Machine-learning estimates, not calculations

Compound  System  Theory  Remark  Transition level below conduction band (+1/0) [eV]
monoclinic HfO2  1NN complex of an interstitial Li atom with the F interstitial  ML-estimated HSE06  shallow levels aren't counted  4.65